Ga$_{8}$As$_{7}$P [F-43m] by ML-hybrid DFT (HSE06) → predicted bandgap energy 1.52 eV
Ca2CeGe2P6 [P4/mmm] by ML-hybrid DFT (HSE06) → predicted bandgap energy 0.00 eV
CaPbS$_{2}$ (calcium lead sulfide) [P2$_{1}$] by ML-hybrid DFT (HSE06) → predicted bandgap energy 2.12 eV
Sn$_{3}$Ir$_{3}$S$_{8}$ (tin iridium sulfide) [R-3m] by ML-hybrid DFT (HSE06) → predicted bandgap energy 0.00 eV
BaCa$_{2}$Mn$_{2}$Ge$_{4}$Te$_{14}$ [C2] by ML-hybrid DFT (HSE06) → predicted bandgap energy 0.00 eV
GdPuMn$_{2}$As$_{2}$O$_{2}$ [P4mm] by ML-hybrid DFT (HSE06) → predicted bandgap energy 1.19 eV
Sn3TeS2 [C2/c] by ML-hybrid DFT (HSE06) → predicted bandgap energy 0.18 eV
CH$_{3}$CeO$_{7}$S [P4$_{3}$] by ML-hybrid DFT (HSE06) → predicted bandgap energy 4.60 eV
Cu$_{2}$GeAlSe$_{4}$ [I-4] by ML-DD-r2SCANH with spin-orbit coupling → predicted bandgap energy 0.62 eV
LiAg$_{2}$SbTe$_{4}$ [Pmn2$_{1}$] by ML-DD-RSH-CAM with spin-orbit coupling → predicted bandgap energy 0.90 eV
RaTi24PbO52 [I4/mcm] by ML-hybrid DFT (HSE06) → predicted bandgap energy 2.79 eV
CsNb$_{4}$Cl$_{11}$ (cesium niobium chloride) [Pmma] by ML-G0W0 with spin-orbit coupling → predicted bandgap energy 1.58 eV
Sr$_{2}$Ni$_{2}$HfS$_{5}$ (strontium nickel hafnium sulfide) [C2/m] by ML-hybrid DFT (HSE06) → predicted bandgap energy 0.49 eV
C$_{14}$H$_{12}$O$_{8}$S [P-1] by ML-hybrid DFT (HSE06) → predicted bandgap energy 3.86 eV
intermetallic Hf$_{6}$NiSn$_{2}$ [P-62m] by ML-hybrid DFT (HSE06) → predicted bandgap energy 0.00 eV
CaTiCr$_{3}$Bi$_{3}$Pd$_{44}$ [P4/mmm] by ML-hybrid DFT (HSE06) → predicted bandgap energy 0.00 eV
TlPb$_{2}$Cl$_{7}$ (thallium lead chloride) [P2$_{1}$/c] by ML-hybrid DFT (HSE06) → predicted bandgap energy 3.19 eV
CrVIrO$_{6}$ (chromium vanadium iridium oxide) [P4$_{2}$nm] by ML-hybrid DFT (HSE06) → predicted bandgap energy 0.64 eV
NiPdF$_{4}$ (nickel palladium fluoride) [I4$_{1}$/a] by ML-hybrid DFT (HSE06) → predicted bandgap energy 3.44 eV
TlNpH$_{2}$Br$_{8}$ [P-1] by ML-hybrid DFT (HSE06) → predicted bandgap energy 1.70 eV
CsRb$_{2}$Na$_{3}$H$_{6}$Se$_{6}$ [P3c1] by ML-hybrid DFT (HSE06) → predicted bandgap energy 3.37 eV
YZr2In3Se7O3 [P-1] by ML-hybrid DFT (HSE06) → predicted bandgap energy 1.69 eV
K$_{4}$CdSbP [R3m] by ML-HSE06 with spin-orbit coupling → predicted bandgap energy 1.23 eV
NaMg$_{5}$Ge$_{3}$Te$_{5}$ [R3m] by ML-hybrid DFT (HSE06) → predicted bandgap energy 0.00 eV
cubic trimagnesium diphosphide by ML-hybrid DFT (HSE06) → predicted bandgap energy 2.29 eV
RbK2LiGe3Si [R-3m] by ML-hybrid DFT (HSE06) → predicted bandgap energy 1.65 eV
BaSb$_{4}$Se$_{7}$ [Pc] by ML-HSEsol → predicted bandgap energy 1.30 eV
Se6CI12 [P1] by ML-hybrid DFT (HSE06) → predicted bandgap energy 1.83 eV
TlGaSiSe$_{4}$ [C2/c] by ML-hybrid DFT (HSE06) → predicted bandgap energy 2.68 eV
Be$_{3}$Hf$_{2}$O$_{7}$ (beryllium hafnium oxide) [P-1] by ML-hybrid DFT (HSE06) → predicted bandgap energy 6.18 eV
KNaY$_{2}$Nb$_{2}$O$_{9}$ [P-1] by ML-hybrid DFT (HSE06) → predicted bandgap energy 5.19 eV
Y$_{7}$Fe$_{6}$Ge$_{8}$ (yttrium iron germanide) [Pbam] by ML-hybrid DFT (HSE06) → predicted bandgap energy 0.00 eV